ML-r2SCAN gives Al2RhZn in No. 63 a ħω of the lowest plasmon of 18 eV.
ML-r2SCAN predicts that Al8B3Hf4Pd4Ru3Y in No. 123 has an absorption cross section per unit volume of a small sphere in water from 400 to 700 nm of 15 μm²/μm³.
ML-r2SCAN predicts that F5OSrV in No. 57 has an electronic polarizability volume of 9 Å³ per formula unit.
ML-r2SCAN predicts that Fe3Li2Pa3Ru10Zn2 in No. 139 has an ε′(633 nm) of -1.
ML-r2SCAN gives AlPt2Sn3Y2 in No. 47 a colour parameter L* of 77.
ML-r2SCAN predicts that NiO9Sn3Sr3 in No. 9 has an elastic stiffness C66 of 62 GPa.
ML-r2SCAN gives Ag4La12MgZn in No. 164 an interband part of Im ε(ω) at a photon energy of 1 eV of 45.
ML-r2SCAN predicts that IrNi4Pt3 in No. 12 has an interband part of Im ε(ω) at a photon energy of 0.5 eV of 129.